Estimated by a model fitted to DFT

compound & symmetry & case & theory & remark & result \\
\hline
2H-WSe2 & P63/mmc & C on Se's site next to Cl on Se's site & ML-predicted HSE06 & shallow levels aren't counted & ε(0/-) − E$_{v}$ 0.76 eV \\
rhombohedral perovskite LAO & - & defect pair of Nb replacing Al and an Al-site vacancy (Nb$_{\mathrm{Al}}$–V$_{\mathrm{Al}}$) & ML-HSE06 & shallow levels aren't counted & ε(2+/-) − E$_{v}$ 0.83 eV \\
β-Si3N4 & P63/m & Ca on Si's site next to P on Si's site & ML-estimated HSE06 & shallow levels aren't counted & ε(+/0) − E$_{v}$ 0.77 eV \\
calcium fluoride & Fm$\bar{3}$m, no. 225 & diffusion of interstitial Pd, fluorite-type, neutral & estimated HSE06 & - & migration barrier 0.77 eV \\
β-silicon carbide & - & defect pair of Ga replacing C and N replacing C (Ga$_{\mathrm{C}}$–N$_{\mathrm{C}}$) & estimated HSE06 & - & pairing energy (positive if bound) for Ga$_{\mathrm{C}}^{0}$ + N$_{\mathrm{C}}^{+}$ → (Ga$_{\mathrm{C}}$–N$_{\mathrm{C}}$)$^{+}$ 0.36 eV \\
diamond-cubic germanium & Fd$\bar{3}$m, no. 227 & defect pair of a substitutional C impurity and a substitutional Li impurity (C$_{\mathrm{Ge}}$–Li$_{\mathrm{Ge}}$) & surrogate HSE06 & - & pairing energy (positive if bound) for Fermi level at the conduction band minimum 0.64 eV \\
c-silicon & - & defect pair of Co at an interstitial site and Cu at an interstitial site (Co$_{\mathrm{i}}$–Cu$_{\mathrm{i}}$) & estimated HSE06 & shallow levels aren't counted & E$_{c}$ − ε(2+/+) 0.59 eV \\
2H-MoS2 & P63/mmc & F on S's site next to Mg on Mo's site & ML-HSE06 & shallow levels aren't counted & ε(0/-) − E$_{v}$ 0.21 eV \\